ML estimates for real and hypothetical materials (not simulated directly)

Compound  Symmetry  Theory  Energy separation between the two lowest conduction bands [eV]
Y₂CaSe₂Te₂  P2/m, no. 10  ML-r2SCAN+rVV10  0.44
Sr₂Rb₃Br₅Cl₂  I4/mmm, no. 139  ML-r2SCAN+rVV10  0.60
PtKRbAs₂  Cmcm, no. 63  ML-r2SCAN+rVV10  0.09
Ti₂HfS₆  P3m1, no. 156  ML-r2SCAN+rVV10  0.12
BeLuCsSe₃  Cmcm, no. 63  ML-r2SCAN+rVV10  0.34
Ba3Gd2Al3Ge3TeH7  P-1  ML-r2SCAN meta-GGA  0.30
Y₂OBr₃  C2/m, no. 12  ML-r2SCAN+rVV10  0.35
BaAs₂F₁₂  P1, no. 1  ML-r2SCAN+rVV10  1.26
HfMg₂O₄  Imma, no. 74  ML-r2SCAN meta-GGA  0.47
CsK(NH2)2  Pm  ML-r2SCAN+rVV10  1.40
C6H11Cl2N3O10  P-1  ML-r2SCAN+rVV10  0.04
Tc₈MgSm₈Sr₇N₃₂  Pc, no. 7  ML-r2SCAN meta-GGA  0.04